Machine-learning estimates for possibly hypothetical materials (not first-principles results).

crystal; method; remark; result
Ga0.4375In0.5625As–Ga0.6875Al0.3125Sb heterointerface on a (001) InP substrate; ML-HSE06+SOC; this method failed a lab check; valence band step from Al0.3125Ga0.6875Sb to In0.5625Ga0.4375As -0.7 eV
Al0.75Ga0.25As0.4375P0.5625/Al0.125Ga0.875As0.625P0.375 on GaAs(001); ML-HSE06+SOC; this method failed a lab check; valence band step from Al0.125Ga0.875As0.625P0.375 to Al0.75Ga0.25As0.4375P0.5625 -0.4 eV